Machine-learning estimates, not calculations

surrogate r2SCAN+rVV10 predicts that I41md NbAs(001) on Fd-3m Ca2Ta2O7(100) (remark: this method failed a lab check: work of separation) has a work of separation W_sep of 1.32 J m⁻².
surrogate r2SCAN+rVV10 predicts that Fm-3m RbF(100) on F-43m AlAs(100) has a work of separation W_sep of 0.89 J m⁻².
surrogate r2SCAN+rVV10 gives P4/mmm Sr2Nb5O9(001) on Cmcm SnSe(010) (remark: this method failed a lab check: work of separation) a work of separation W_sep of 1.01 J m⁻².
surrogate r2SCAN+rVV10 predicts that Fm-3m Ni(100) on P63/mmc Cr2AlC(10-10) has a work of separation W_sep of 3 J m⁻².
surrogate r2SCAN+rVV10 predicts that the LaCu2(0001)/CoGa(110) interface has a work of separation W_sep of 2.75 J m⁻².
surrogate r2SCAN+rVV10 predicts that the YPt2(110)/HgCdTe2(100) [zincblende (110)] interface (remark: this method failed a lab check: work of separation) has a work of separation W_sep of 1.76 J m⁻².
surrogate r2SCAN+rVV10 gives the ScRh3(100)/CuAu3(110) interface a work of separation W_sep of 3.19 J m⁻².
surrogate r2SCAN+rVV10 gives P42/mnm V8N(110) on P-4m2 Si3Ge(110) [diamond structure (100)] (remark: this method failed a lab check: work of separation) a work of separation W_sep of 3.85 J m⁻².
surrogate r2SCAN+rVV10 predicts that the RuS2(100)/monoclinic Al2O3(100) interface has a work of separation W_sep of 0.49 J m⁻².
surrogate r2SCAN+rVV10 gives the Zr(0001)/BaO(001) interface (remark: this method failed a lab check: a work of adhesion's change between two substrates) a work of separation W_sep of 1.6 J m⁻².
surrogate r2SCAN+rVV10 predicts that the MnPd(001)/ZnTe(100) interface (remark: this method failed a lab check: work of separation) has a work of separation W_sep of 1.71 J m⁻².
surrogate r2SCAN+rVV10 gives the CuAu3(100)/Bi2O2S(110) interface (remark: this method failed a lab check: work of separation) a work of separation W_sep of 1.03 J m⁻².
surrogate r2SCAN+rVV10 predicts that the CuAl2(110)/NbRuSb(110) interface (remark: this method failed a lab check: work of separation) has a work of separation W_sep of 2.72 J m⁻².
surrogate r2SCAN+rVV10 gives the V3Sb(110)/W2C(010) interface a work of separation W_sep of 6.32 J m⁻².
surrogate r2SCAN+rVV10 gives the Na(110)/MgAg(110) interface a work of separation W_sep of 1.03 J m⁻².
surrogate r2SCAN+rVV10 predicts that Pmc21 AlGaN2(010) [wurtzite (10-10)] on R-3 Y6WO12(01-12) has a work of separation W_sep of 1.62 J m⁻².
surrogate r2SCAN+rVV10 predicts that R-3m NaInSe2(10-11) on R-3m GaGeTe(0001) has a work of separation W_sep of 0.22 J m⁻².
surrogate r2SCAN+rVV10 predicts that the SnF3(111)/B6P(01-12) interface has a work of separation W_sep of 2.16 J m⁻².
surrogate r2SCAN+rVV10 predicts that the NdSb(100)/Zr2Si(001) interface has a work of separation W_sep of 2.19 J m⁻².
surrogate r2SCAN+rVV10 gives P63/mmc PtSb(10-11) on P63/mmc BN(0001) (remark: this method failed a lab check: work of separation) a work of separation W_sep of 0.39 J m⁻².
surrogate r2SCAN+rVV10 gives the Dy(10-10)/Nb3Sn(100) interface a work of separation W_sep of 2.9 J m⁻².
surrogate r2SCAN+rVV10 gives the Cu(110)/Nb2Se(001) interface a work of separation W_sep of 1.9 J m⁻².
surrogate r2SCAN+rVV10 gives the Ir(111)/Sr-terminated SrZrO3(101) interface (remark: this method failed a lab check: a work of adhesion's change between two substrates) a work of separation W_sep of 1.08 J m⁻².
surrogate r2SCAN+rVV10 predicts that the TiTe2(0001)/MgBe2N2(10-11) interface (remark: this method failed a lab check: work of separation) has a work of separation W_sep of 0.41 J m⁻².